Machine-learning estimates, not calculations

Calculations on ScPt(111) on top of Sb2Se3(100) with ML-r2SCAN+rVV10 (remark: this method failed a lab check: work of separation) yield a work of separation W_sep of 2.16 J m-2. With ML-r2SCAN+rVV10, we obtain for TaMoN(001) on top of PtGe2(110) a work of separation W_sep of 1.38 J m-2. With ML-r2SCAN+rVV10, we obtain for AuZn(100) on top of Ni3Se2(10-11) a work of separation W_sep of 1.58 J m-2. With ML-r2SCAN+rVV10, we obtain for P63/mmc Mg(0001) on Fm-3m NaI(100) (remark: this method failed a lab check: work of separation) a work of separation W_sep of 0.21 J m-2. Calculations on Ti(0001) on top of Ru5Si3(010) with ML-r2SCAN+rVV10 yield a work of separation W_sep of 5.47 J m-2. Calculations on TiAl(110) on top of cubic BN(110) with ML-r2SCAN+rVV10 (remark: this method failed a lab check: work of separation) yield a work of separation W_sep of 1.99 J m-2. With ML-r2SCAN+rVV10, we obtain for BaAg5(10-10) on top of CuAu3(100) a work of separation W_sep of 2.14 J m-2. Calculations on TiC(100) on top of AgYTe2(001) with ML-r2SCAN+rVV10 (remark: this method failed a lab check: work of separation) yield a work of separation W_sep of 0.64 J m-2. Calculations on NbSi2(10-11) on top of Al(110) with ML-r2SCAN+rVV10 yield a work of separation W_sep of 2.48 J m-2. Calculations on GdGaO3(001) on top of MgF2(100) with ML-r2SCAN+rVV10 yield a work of separation W_sep of 1.7 J m-2. With ML-r2SCAN+rVV10, we obtain for TiB(001) on top of CaMg2As2(0001) (remark: this method failed a lab check: work of separation) a work of separation W_sep of 1.79 J m-2. Calculations on Ti2C(110) on top of Ni3Ge(110) with ML-r2SCAN+rVV10 yield a work of separation W_sep of 5.22 J m-2. With ML-r2SCAN+rVV10, we obtain for Pb(001) deposited on SrF2(110) (remark: this method failed a lab check: a work of adhesion's change between two substrates) a work of separation W_sep of 0.28 J m-2. Calculations on BaAl2O4(0001) on top of FeAs2(010) with ML-r2SCAN+rVV10 yield a work of separation W_sep of 0.77 J m-2. With ML-r2SCAN+rVV10, we obtain for Sb2S3(101) on top of NaCl(100) a work of separation W_sep of 0.2 J m-2. With ML-r2SCAN+rVV10, we obtain for P6/mmm ZrB2(0001) on P63/mmc La(0001) a work of separation W_sep of 4.09 J m-2. With ML-r2SCAN+rVV10, we obtain for Sn(110) on top of NaErS2(0001) (remark: this method failed a lab check: work of separation) a work of separation W_sep of 0.34 J m-2. With ML-r2SCAN+rVV10, we obtain for MgAl2C2(0001) on top of CdTe(111)B a work of separation W_sep of 0.67 J m-2. With ML-r2SCAN+rVV10, we obtain for Pnma ZrPtGe(100) on I4mm BaSrTi2O6(110) [perovskite (100)] (remark: this method failed a lab check: work of separation) a work of separation W_sep of 3.32 J m-2. Calculations on WSi2(110) on top of VRh3(100) with ML-r2SCAN+rVV10 yield a work of separation W_sep of 5.23 J m-2. Calculations on Ce(111) deposited on Nb2O5(111) with ML-r2SCAN+rVV10 (remark: this method failed a lab check: a work of adhesion's change between two substrates) yield a work of separation W_sep of 2.76 J m-2. Calculations on A15 W(110) on top of NiMnSb(110) with ML-r2SCAN+rVV10 yield a work of separation W_sep of 3.77 J m-2. With ML-r2SCAN+rVV10, we obtain for Cmmm Ta5B6(010) on F-43m YNiSb(100) (remark: this method failed a lab check: work of separation) a work of separation W_sep of 3.06 J m-2. Calculations on Pnnm CuSe2(001) on P63/mmc MnTe(10-12) with ML-r2SCAN+rVV10 (remark: this method failed a lab check: work of separation) yield a work of separation W_sep of 0.59 J m-2.